Formula  Space group  Functional  Result
Al(111)/1L-TiS3 contact  -  ML-r2SCAN+rVV10  ideal work of separation (unrelaxed) 1.41 J/m²
Rb2SnCl6 (111) surface  Fm-3m  ML-r2SCAN  E_surf 0.09 J/m²